Estimates, from a fitted model

For each compound: ML-estimated Debye temperature [kelvins]; ML-estimated mean atomic volume [Å^3]; ML-estimated bulk modulus [gigapascals]; ML-estimated enthalpy of formation ΔH_f [eV per atom]; ML-estimated thermal conductivity λ [W/(m K)]
IrP12Si4 is 514 17.1 103 -0.40 7.8
Mg5Sb16Pd10 is 233 21 87 -0.48 10
Sr2CuTe0.33W0.67O6 is 380 12.5 134 -2.40 2.2
TiNbSi is 495 15.9 166 -0.73 22
ZnTiNi2Bi2 (space group F-43m) is 258 18.7 95 -0.29 3.1
hexagonal Ce0.08Y0.92 (space group P6_3/mmc, no. 194) is 219 33 40.2 -0.08 6.4
YS13 is 202 26 11.9 -0.36 1.6
VCsSO6 is 276 16.2 28.7 -2.04 1.6
Er2Cu2S5 is 272 20 74 -1.45 1.3
NbGePd2 is 189 15.2 170 -0.49 9
Fe0.133Mn2.527Rh5B2 is 360 12.2 216 -0.42 14
Sr2Li3AsO6 is 462 12.2 82 -2.51 2.2
SbPt2Sn is 195 19.8 137 -0.54 31
trigonal Mn3Ge2Te6 (space group P-31c, no. 163) is 156 28 29.1 -0.34 1.5
tetragonal LaGe2Al4Rh (space group P4/mmm, no. 123) is 373 19.0 96 -0.67 16
Cd2ZnAs2 is 201 23 59 -0.18 1.4
Lu6Li8Ge7O27 is 448 11.8 111 -2.75 3.9
Nb1.62Co1.38 is 397 14.3 219 -0.17 7.1
SrRh0.06Co1.94Si2 is 392 16.7 74 -0.52 29
As0.95Sb0.05 is 263 23 41.5 0.00 3.6
Mn2Eu2O7 is 497 11.3 205 -2.69 4.0
tetragonal YbAs2Pd2 (space group I4/mmm, no. 139) is 226 17.8 101 -0.84 19
hexagonal Sb0.81Ta0.19 (space group P6_3/mmc, no. 194) is 244 25 73 -0.13 11
Sc4Bi3Te is 225 26 59 -0.99 23
W4Ga20Se is 271 18.3 91 -0.12 3.5
SnVIrCo is 271 14.5 200 -0.27 7.4
SnTl4Se3 is 134 29 30.2 -0.37 0.51
Zr4SRh2 is 219 18.4 146 -1.00 3.0
CaV2Al9 is 535 16.7 96 -0.26 6.1
orthorhombic KSiRbO3 (space group Cmce, no. 64) is 343 17.0 46.6 -2.67 1.4
Cu2.1Zn1.02Cd0.02Ge0.48Si0.48Se4 is 265 21 70 -0.48 1.8
CeSi3O is 390 17.4 98 -1.33 4.5